# ML estimates for possibly hypothetical materials

[ML-r2SCAN+U and HSE06] Sc2MnNiO6 (space group R3): maximum longitudinal g coefficient = 30 mV m/N
[ML-r²SCAN] Ra2SrGe2MoO8 (space group Imma): elastic constant C12 = 74 GPa
[ML-r2SCAN+U] InNi2BiO6 (space group R3): m_h (∥ ab) = 5.9 m₀
[ML-r²SCAN] Zn6Cu3NiSn2 (space group Cm): shear sound velocity = 2.06 km/s